Predictions of a model fitted to DFT for known or invented materials (not calculations):

[ML-DFT-r2SCAN] In3Rh3Ga8 in Immm: isochoric specific heat at 298 K = 0.277 J/(g K)
[ML-DFT-r2SCAN] Ag6RhCu12 in R-3: isochoric specific heat at 298 K = 0.298 J/(g K)
[ML-DFT-r2SCAN] Li4Nb3Pb3 in P-42_1m: isochoric specific heat at 298 K = 0.243 J/(g K)
[ML-r2SCAN+rVV10] In2TeS2 in R3m: isochoric specific heat at 298 K = 0.279 J/(g K)
[ML-r2SCAN+rVV10] K2HfI6 in Fm-3m: isochoric specific heat at 298 K = 0.214 J/(g K)
[ML-DFT-r2SCAN] Zr3Al2Si in Cmcm: isochoric specific heat at 298 K = 0.376 J/(g K)
[ML-DFT-r2SCAN] Sc2Nb in P6_3/mmc: isochoric specific heat at 298 K = 0.388 J/(g K)
[ML-r2SCAN+rVV10] AsPSe3O in I-4m2: isochoric specific heat at 298 K = 0.364 J/(g K)
[ML-r2SCAN+rVV10] ordered AlSb0.75As0.25 in P-43m: isochoric specific heat at 298 K = 0.327 J/(g K)
[ML-r2SCAN+U] Sr2W3O8 in P-1: isochoric specific heat at 298 K = 0.294 J/(g K)
[ML-DFT-r2SCAN] Sc3Rh3Ga8 in Immm: isochoric specific heat at 298 K = 0.327 J/(g K)
[ML-r2SCAN+rVV10] NiGeBi2Te6 in C2/m: isochoric specific heat at 298 K = 0.186 J/(g K)